Calculated results with some random noise added

monoclinic HfO2, Sr_Hf-Cu_i complex; approximate HSE06; 0/-1 thermodynamic level (from VBM) 2.91 eV
α-Al2O3, Zn occupying one Al site adjacent to Y on the Al sublattice; approximate HSE06; ε(0/-1) − E_V 0.72 eV